# A fitted model's guesses

1. ZnSe/ZnxMg1−xSe (x = 0.875) on AlAs(001): ML-HSE06+SOC (remark: this method failed a lab check) hole barrier from the first layer into the second 0.1 eV
2. AlxGa1−xP (x = 0.125)/In0.125Al0.3125Ga0.5625As on GaAs(110): ML-HSE06+SOC (remark: this method failed a lab check) hole barrier from the first layer into the second -0.3 eV